Surrogate-model predictions

Calculations on a nearest-neighbor pair of silicon substituting for arsenic and gallium substituting for arsenic in zinc-blende AlAs with surrogate HSE06 yield a fixed-charge binding energy (q = -2) of -0.2 eV. With ML-HSE06, we obtain for a nearest-neighbor pair of molybdenum replacing a germanium atom and a C_O substitution in rutile GeO2 (P42/mnm) a binding energy (Fermi level at the valence band's top) of -3.19 eV. Calculations on the nearest-neighbour pair of an interstitial Fe atom and Be substituting for Ga in 3C-GaP with ML-HSE06 yield an equilibrium binding energy at the conduction band's bottom of 0.19 eV. With estimated r2SCAN, we obtain for As on interstitial sites carrying total charge +1 in HfSiO4 (I41/amd) (zircon-type) a rate-limiting migration barrier of 0.65 eV. Calculations on the +4 state of Hf_i in CdTe (zinc-blende) with surrogate r2SCAN yield an energy barrier for diffusion (excluding formation) of 1.48 eV. With surrogate HSE06, we obtain for the V_Al-Cu_i complex in α-Al2O3 a binding energy of the -1 complex of 4.11 eV. Calculations on a single Hf atom replacing Zn with In on the Zn sublattice as its nearest neighbour in ZnTe (F-43m) with surrogate HSE06 yield a charge-conserving binding energy for Hf_Zn(+2) + In_Zn(+1) → Hf_Zn–In_Zn(+3) of -0.52 eV. Calculations on the Co_i defect next to substitutional Mo on the In site in bixbyite In2O3 with ML-predicted HSE06 yield a binding energy (positive if they attract) (Mo_In(+2) + Co_i(+1) → Mo_In–Co_i(+3)) of -0.79 eV. Calculations on a complex of fluorine at an oxygen site and a missing copper atom in cuprite (Cu2O) with estimated HSE06 yield a binding energy (positive if they attract) (F_O(+1) + v_Cu(-1) → F_O–v_Cu(0)) of 1.35 eV. With ML-HSE06, we obtain for Al on Mo's site next to Al on Mo's site in bulk 2H-MoS2 an energy gain upon Al_Mo(-2) + Al_Mo(-2) → Al_Mo–Al_Mo(-4) of -1 eV. Calculations on a complex of Re on the Si sublattice and O at an interstitial site at nearest-neighbour separation in α-quartz SiO2 (P3221) with ML-estimated HSE06 yield a binding energy (attraction positive) for Re_Si(+1) + O_i(-1) → Re_Si–O_i(0) of 3.67 eV. With surrogate HSE06, we obtain for substitutional Au on the Si sublattice next to interstitial Co in c-Si a stabilization energy of the pair in Au_Si(0) + Co_i(+1) → Au_Si–Co_i(+1) of 0.65 eV. With ML-estimated HSE06, we obtain for a complex of a single Cu interstitial and the Ag-on-In substitution at nearest-neighbour separation in CuAu-type InGaAs2 (an ordered alloy) a charge-conserving binding energy for Ag_In(-1) + Cu_i(+1) → Ag_In–Cu_i(0) of 0.56 eV. Calculations on the Ga_Al-Fe_i complex in rhombohedral LaAlO3 (R-3c) with surrogate HSE06 (remark: shallow levels aren't counted) yield a ε(+2/+1) − E_V of 2.21 eV. Calculations on O on Zr's site next to interstitial Na in Hf0.5Zr0.5O2 in hafnia's polar orthorhombic form, with Hf and Zr in alternate (001) planes with ML-predicted HSE06 (remark: shallow levels aren't counted) yield a 0/-1 thermodynamic level (from VBM) of 3.06 eV. Calculations on W_int [+2] in Ge (Fd-3m) (diamond-cubic) with estimated r2SCAN yield a hopping barrier for long-range diffusion of 1.1 eV. Calculations on Ta migration by the vacancy mechanism in SiC (P63mc) (4H, on Si's site, paired with a vacancy of Si, charge +2) with ML-estimated r2SCAN yield a migration barrier of 5.44 eV. With ML-HSE06, we obtain for Ga in place of one Si atom next to a N interstitial in zinc-blende SiGe (F-43m) (an ordered alloy) a binding energy (Fermi level at the valence band's top) of 0.55 eV. Calculations on nitrogen substituting for oxygen next to nitrogen in place of one oxygen atom in monoclinic HfO2 with estimated HSE06 yield an energy released by the reaction N_O(+2) + N_O(+2) → N_O–N_O(+4) of 2.91 eV. Calculations on a Na atom at an interstitial site next to a Ni interstitial in 2H-WSe2 with surrogate HSE06 yield an energy lowering upon pairing, Na_i(+1) + Ni_i(0) → Na_i–Ni_i(+1) of -0.02 eV. With ML-predicted HSE06, we obtain for the Ca_Ga-W_Ga pair in wurtzite GaN (remark: shallow levels aren't counted) a (+2/+1) level measured from the valence band maximum of 1.71 eV. Calculations on a complex of a substitutional N impurity at the S site and vanadium at an interstitial site in 2H-tungsten(IV) sulfide with ML-estimated HSE06 hybrid DFT yield a pair binding energy (N_S[1-] + vanadium_i[1+] → (N_S-vanadium_i)[0], > 0 is attractive) of 1.17 eV. Calculations on La on the Ga site next to the As vacancy in cubic GaAs with ML-predicted HSE06 yield a fixed-charge binding energy (q = -1) of 1.09 eV. With ML-estimated HSE06, we obtain for a missing Ga atom beside Li on the Ga site in β-Ga2O3 a binding energy evaluated at the conduction band's bottom of -1.68 eV.